Ag2CaSiTe4 (space group I-4), (110) surface by an ML model of the study of adsorption in HSE06 (starting from r²SCAN's structures) -> adsorption energy of O by HSE06 0.4 eV
YScAl (space group P63/mmc), (10-12) surface by ML-DFT (r2SCAN) -> adsorption energy of H by r2SCAN -1.2 eV